ML-DFT-r2SCAN gives LiLuS2 [P2, #3] an electron effective mass m* of 0.51 m_0. ML-DFT-r2SCAN predicts that La2Mg3N4 [P-1, #2] has an electron effective mass m* of 0.81 m_0. ML-r2SCAN+rVV10 predicts that CsAgUSe3 [Cmcm, #63] has an electron effective mass m* of 4.2 m_0. ML-DFT-r2SCAN gives ScIn2AlO6 [R3, #146] an electron effective mass m* of 0.36 m_0. ML-r2SCAN+rVV10 gives MgMnGa4Se8 [P-4, #81] an electron effective mass m* of 0.32 m_0. ML-r2SCAN+U gives Ca3C2O7 [Cmc21, #36] an electron effective mass m* of 1.12 m_0. ML-HSE06 with spin-orbit coupling where it matters, over all directions predicts that ordered Al2Si1.5Ge1.5O9 [R-3, #148] (carriers: electrons) has an electron effective mass m* of 0.47 m_0. ML-r2SCAN+rVV10 predicts that Tl3Ce2PaSe6 [C2/m, #12] has an electron effective mass m* of 11.3 m_0. ML-DFT-r2SCAN gives lutetium scandium oxide [P2/c, #13] an electron effective mass m* of 2.43 m_0. ML-r2SCAN+rVV10 gives Sr3LaNbSe2O5 [P3] an electron effective mass m* of 2.22 m_0. ML-r2SCAN+rVV10 gives CsIn3Cl8 [P-3m1, #164] an electron effective mass m* of 0.81 m_0. ML-r2SCAN+rVV10 gives La9Tl2Ga2Fe3Br17 [P21212, #18] an electron effective mass m* of 5.6 m_0. ML-r2SCAN+rVV10 gives PbAsSe3F6 [C2/m] an electron effective mass m* of 2.21 m_0. ML-DFT-r2SCAN gives Tm5Y11O24 [P42/nmc, #137] an electron effective mass m* of 0.62 m_0. ML-r2SCAN+rVV10 predicts that Cs2RbLi3Br6 [Pmc21] has an electron effective mass m* of 0.39 m_0. ML-r2SCAN+U+rVV10 gives SiOCl3 [P42/mnm, #136] an electron effective mass m* of 5.4 m_0. ML-r2SCAN+rVV10 gives Cs12Bi6Sb2I9Br27 [P21/c] an electron effective mass m* of 0.73 m_0. ML-r2SCAN+rVV10 gives Ge15H23NO5 [P1] an electron effective mass m* of 1.67 m_0. ML-r2SCAN+rVV10 predicts that SiBAsO6 [Cmm2, #35] has an electron effective mass m* of 0.59 m_0. ML-r2SCAN+U gives LiBa3FeO6 [R-3c] an electron effective mass m* of 6.8 m_0. ML-DFT-r2SCAN gives trirutile cobalt(II) antimonate an electron effective mass m* of 0.29 m_0. ML-r2SCAN+rVV10 predicts that C40H24F4Ag2O8Pd2 [P-1] has an electron effective mass m* of 7.3 m_0. ML-r2SCAN+rVV10 gives Zn4NiTe2SeO2 [Imm2, #44] an electron effective mass m* of 1.00 m_0. ML-r2SCAN+rVV10 predicts that Sr2AgN [R-3m] has an electron effective mass m* of 0.227 m_0. ML-r2SCAN+rVV10 gives discandium trisulfide [P21/m, #11] an electron effective mass m* of 0.88 m_0. ML-r2SCAN+rVV10 predicts that trilead bis(orthophosphate) [C2/c, #15] has an electron effective mass m* of 0.76 m_0. ML-r2SCAN+rVV10 gives Na2CaPbCl6 [R3, #146] an electron effective mass m* of 1.79 m_0. ML-r2SCAN+rVV10 gives SrCa2Bi2 [P-3m1, #164] an electron effective mass m* of 0.59 m_0. ML-r2SCAN+U predicts that Ag6SnCl8 [Fm-3m] has an electron effective mass m* of 0.38 m_0. ML-DFT-r2SCAN predicts that BaCaGeO4 [P212121] has an electron effective mass m* of 0.45 m_0. ML-DFT-r2SCAN gives Cu2Zr2O5 [I23, #197] an electron effective mass m* of 1.07 m_0. ML-r2SCAN+rVV10 predicts that UTl4S3I3Cl6 [P-1] has an electron effective mass m* of 10.6 m_0.